At the ML-r2SCAN with HSE06 band edges level, Nb5Te4 on a Si(001) substrate (remark: this method failed a lab check) shows an electron barrier height of 0.44 eV.
According to ML-DFT (r2SCAN), the calcium platinum antimonide CaPt5Sb2 (Immm, no. 71) has an enthalpy of formation of -0.53 eV atom⁻¹.
According to ML-DFT (r2SCAN), the hafnium tungsten oxide HfW2O8 (C2/c, no. 15) has an ε(0) of 13.1.
According to ML-DFT (r2SCAN), a (11-23) slab of lithium palladium oxide Li8PdO6 (R-3, no. 148) has a surface energy σ of 0.98 J m⁻².
At the ML-DFT (r2SCAN) level, intermetallic Ga2AgPt6 (P-3, no. 147) shows a bulk modulus K of 203 GPa.
At the ML-r2SCAN+rVV10 level, CdSnAs2(100) deposited on TiN(100) (remark: this method failed a lab check) shows a work of separation W_sep of 0.84 J m⁻².
According to ML-hybrid DFT (HSE06), C26H22CaN12 (Pm, no. 6) has an estimated band gap Eg of 4.10 eV.
According to ML-r2SCAN+rVV10 with HSE06 band edges, monolayer PtSe2 on PdBi2 (remark: this method failed a lab check) has an electron barrier height of 0.56 eV.